ML-r²SCAN+rVV10 predicts that amorphous Hf0.68Mg0.27Li0.05OxNy (N/(N+O) = 0.39) (remark: a learned potential made the glass) has a mean bond length of 2.10 Å.